Predictions of a model fitted to DFT for real and hypothetical materials

ML-DFT-r2SCAN gives ScIn6Ir in P4/mmm a Young's modulus of 64 GPa.